| formula | symmetry | functional | Debye characteristic temperature from the first moment of the phonon spectrum [K] |
|---|---|---|---|
| tetragonal CdGa$_{2}$SnP$_{4}$ | I-4 | ML-r²SCAN | 429 |
| Ba14Se15 | P-1 | ML-r2SCAN+U | 181 |
| HgBe7Te8 | Cm | ML-r2SCAN+rVV10 | 478 |
| SrCoP2O7 | P21/c | ML-r2SCAN+U | 911 |
| monoclinic ZnIn$_{2}$Se$_{2}$S$_{2}$ | C2 | ML-r2SCAN+rVV10 | 326 |
| monoclinic Si(Mg$_{2}$)$_{4}$ | P2/m | ML-r2SCAN+rVV10 | 363 |
| monoclinic Li$_{3}$CN$_{2}$ | P2$_{1}$/c | ML-r²SCAN | 961 |
| cubic InGa$_{3}$N$_{4}$ | P-43m | ML-r²SCAN | 758 |
| orthorhombic Gd$_{3}$FeS$_{6}$ | Cmc2$_{1}$ | ML-r2SCAN+U | 368 |
| tetragonal La$_{2}$TeSF$_{2}$ | P4mm | ML-r²SCAN | 326 |
| trigonal BAsP$_{4}$O$_{9}$ | P3m1 | ML-r2SCAN+rVV10 | 1021 |
| orthorhombic Zr$_{3}$TiS$_{8}$ | Immm | ML-r2SCAN+rVV10 | 421 |
| orthorhombic Cs$_{2}$Pd$_{3}$S$_{4}$ | Fddd | ML-r²SCAN | 335 |
| La4CrMoSe6O6 | P-1 | ML-r²SCAN | 431 |
| hexagonal NaBaSb | P6$_{3}$/mmc | ML-r2SCAN+rVV10 | 197 |
| orthorhombic La$_{2}$Co$_{2}$Sc | Immm | ML-r²SCAN | 217 |
| orthorhombic rubidium dititanate | Cmce | ML-r²SCAN | 619 |
| triclinic CsK$_{2}$Nd$_{3}$S$_{6}$ | P-1 | ML-r2SCAN+rVV10 | 299 |
| triclinic Th$_{2}$CoAs$_{3}$Se$_{6}$S$_{5}$ | P-1 | ML-r²SCAN | 321 |
| tetragonal TaTi$_{8}$FeCo$_{3}$Rh$_{3}$ | P4/mmm | ML-r²SCAN | 374 |
| tetragonal FrBa$_{7}$Ni$_{7}$P$_{7}$F$_{9}$ | P4/nmm | ML-r²SCAN | 372 |
| monoclinic ScGaO$_{3}$ | C2/c | ML-r²SCAN | 735 |
| orthorhombic lithium sulphide | P2$_{1}$2$_{1}$2 | ML-r2SCAN+rVV10 | 553 |
| monoclinic Mg$_{15}$V$_{2}$O$_{18}$ | C2/m | ML-r2SCAN+U | 768 |
| CuAuC2S4 | Fmm2 | ML-r²SCAN | 669 |
| V4SiO4S4 | F-43m | ML-r²SCAN | 653 |
| YCuHfS4 | Pm | ML-r²SCAN | 376 |
| monoclinic manganese(II) tetrafluoroborate | C2/m | ML-r2SCAN+U+rVV10 | 859 |
| triclinic Sc$_{5}$W$_{8}$N$_{21}$ | P1 | ML-r²SCAN | 787 |
| LuYGaSbO7 | C2/c | ML-r²SCAN | 692 |
| orthorhombic SrCa$_{2}$Si$_{2}$O$_{7}$ | Pmn2$_{1}$ | ML-r²SCAN | 801 |
| rhombohedral Mn$_{3}$SnO$_{8}$ | R-3m | ML-r2SCAN+U+rVV10 | 820 |